Surrogate-model predictions

Calculations on hexagonal Ti2AlC(0001)/rhombohedral KNdTe2(10-11) with surrogate r2SCAN+rVV10 (remark: this method failed a lab check: work of separation) yield a W_sep of 1.31 J/m2.